Compound & Functional & Remark & n-type SBH [eV] \\
\hline
monolayer SnS2 on Al(100) & ML-r2SCAN+rVV10 with HSE06 band edges & this method failed a lab check & 0.71 \\
monolayer ZrS3 on Mo(110) & ML-r2SCAN+rVV10 with HSE06 band edges & this method failed a lab check & -0.04 \\
Pt3Sn(111)/SnO monolayer & ML-r2SCAN+rVV10 with HSE06 band edges & this method failed a lab check & 1.53 \\
monolayer ZrS3 on Sb(01-12) & ML-r2SCAN+rVV10 with HSE06 band edges & this method failed a lab check & 0.12 \\
monolayer Bi2Te3 on Pt3Sn(111) & ML-r2SCAN+rVV10 with HSE06 band edges & this method failed a lab check & -0.49 \\
TiTe2/h-BN monolayer & ML-r2SCAN+rVV10 with HSE06 band edges & this method failed a lab check & 3.83 \\
monolayer Bi2Te3 on Ag(100) & ML-r2SCAN+rVV10 with HSE06 band edges & this method failed a lab check & -0.81 \\
monolayer Sb2Te3 on WSi2(110) & ML-r2SCAN+rVV10 with HSE06 band edges & this method failed a lab check & -0.22 \\
CoSi2(111)/BiOBr monolayer & ML-r2SCAN+rVV10 with HSE06 band edges & this method failed a lab check & 0.07 \\
CoSi2(110)/InSe monolayer & ML-r2SCAN+rVV10 with HSE06 band edges & this method failed a lab check & 0.51 \\
ZrTe2/PdSe2 monolayer & ML-r2SCAN+rVV10 with HSE06 band edges & this method failed a lab check & 1.29 \\
ZrN(100)/arsenene monolayer & ML-r2SCAN+rVV10 with HSE06 band edges & this method failed a lab check & 0.31 \\
Al(100)/MoSSe monolayer (S side down) & ML-r2SCAN+rVV10 with HSE06 band edges & this method failed a lab check & 0.39 \\
HfSiS/WSSe monolayer (Se side down) & ML-r2SCAN+rVV10 with HSE06 band edges & this method failed a lab check & 1.48 \\
monolayer MoSi2N4 on 1T-TaS2 & ML-r2SCAN+rVV10 with HSE06 band edges & this method failed a lab check & 1.60 \\
TiN(100)/PtSe2 monolayer & ML-r2SCAN+rVV10 with HSE06 band edges & this method failed a lab check & 0.49 \\